{"compound": "amorphous B53Na28Mg14Si5 oxide", "method": "ML-r²SCAN", "remark": "a learned potential made the glass", "low-frequency dielectric constant": 5.69}
{"compound": "Nb–Si–H glass (38 at.% Nb, 48 at.% Si and 14 at.% H, mass density 2.222 g cm⁻³)", "method": "ML-r²SCAN", "remark": "a learned potential made the glass", "low-frequency dielectric constant": 17.1}
{"compound": "TaTiGeZrOx glass (Ta:Ti:Ge:Zr = 54:22:16:8)", "method": "ML-r²SCAN", "remark": "a learned potential made the glass", "low-frequency dielectric constant": 17.8}
{"compound": "SiAlBOx glass (Si:Al:B = 46:27:27)", "method": "ML-r²SCAN", "remark": "a learned potential made the glass", "low-frequency dielectric constant": 4.43}
{"compound": "Ge–Se–S glass (24 at.% Ge, 20 at.% Se and 56 at.% S)", "method": "ML-r²SCAN", "remark": "a learned potential made the glass", "low-frequency dielectric constant": 5.87}
{"compound": "SnInWOx glass (Sn:In:W = 45:37:18)", "method": "ML-r²SCAN", "remark": "a learned potential made the glass", "low-frequency dielectric constant": 15.3}
{"compound": "TePbOx glass (Te:Pb = 53:47)", "method": "ML-r²SCAN", "remark": "a learned potential made the glass", "low-frequency dielectric constant": 20.9}
{"compound": "SnZnSiInOx glass (Sn:Zn:Si:In = 48:29:14:9)", "method": "ML-r²SCAN", "remark": "a learned potential made the glass", "low-frequency dielectric constant": 13.1}